Zr4BN (Imma), neutral N vacancy, N-rich / ML-r2SCAN meta-GGA / E_form: 4.45 eV
Ti26Ta3Nb3N32 (R32), V_N^0 center, N-rich limit / ML-r2SCAN meta-GGA / E_form: 1.43 eV
Tl4Ta4O13 (F-43m), neutral O vacancy, O-rich / ML-r2SCAN+rVV10 / E_form: 0.27 eV
NbWMo2 (Immm), neutral Nb vacancy, Nb-rich / ML-r2SCAN meta-GGA / E_form: 3.94 eV
MgY2Co2Si3O12 (P-1), neutral O vacancy, O-rich / ML-r2SCAN+U / E_form: 6.00 eV
NbMn2B4 (Immm), V_Mn^0 center, Mn-rich limit / ML-r2SCAN meta-GGA / E_form: 2.51 eV
Hf3RuN (Cmcm), V_N^0 center, N-rich limit / ML-r2SCAN meta-GGA / E_form: 4.20 eV
TiMn2Sn9 (P4/mmm), V_Mn^0 center, Mn-rich limit / ML-r2SCAN meta-GGA / E_form: 0.31 eV
La3Al2Ir6Pt (C2), neutral La vacancy, La-rich / ML-r2SCAN meta-GGA / E_form: 4.39 eV
Rh4GaAs (Pmc21), V_Ga^0 center, Ga-rich limit / ML-r2SCAN meta-GGA / E_form: 2.79 eV
Hf24Zr7TiC32 (Pm-3m), neutral C vacancy, C-rich / ML-r2SCAN meta-GGA / E_form: 0.42 eV
Sc(BrO3)(SeO4) (P3), V_Se^0 center, Se-rich limit / ML-r2SCAN meta-GGA / E_form: 5.92 eV
ScAsSe (P4/nmm), V_As^0 center, As-rich limit / ML-r2SCAN+rVV10 / E_form: 0.29 eV
MgIrF6 (P-31c), V_Ir^0 center, Ir-rich limit / ML-r2SCAN meta-GGA / E_form: 6.66 eV
RbBiMo2O8 (P-3m1), neutral O vacancy, O-rich / ML-r2SCAN meta-GGA / E_form: 4.45 eV
NbMoN (I41md), neutral Nb vacancy, Nb-rich / ML-DFT (PBEsol) / E_form: 2.52 eV
TiPd2Al3 (I41/amd), V_Al^0 center, Al-rich limit / ML-r2SCAN meta-GGA / E_form: 1.98 eV
SrAuBi (F-43m), V_Au^0 center, Au-rich limit / ML-r2SCAN+rVV10 / E_form: 0.45 eV
Bi2Te3 (R-3m), neutral Te vacancy, Te-rich / ML-r2SCAN meta-GGA / E_form: 1.80 eV
Hf3TiPt2N (Immm), V_N^0 center, N-rich limit / ML-r2SCAN meta-GGA / E_form: 4.16 eV
Cu3Al4O8 (P-1), V_O^0 center, O-rich limit / ML-r2SCAN meta-GGA / E_form: 4.29 eV
Ag2CdZrSe3S (Cm), V_Se^0 center, Se-rich limit / ML-r2SCAN+rVV10 / E_form: 2.23 eV
NbSnIrO6 (C2221), V_O^0 center, O-rich limit / ML-r2SCAN meta-GGA / E_form: 3.84 eV
Sc8P3NS3 (R-3m), V_N^0 center, N-rich limit / ML-r2SCAN meta-GGA / E_form: 4.37 eV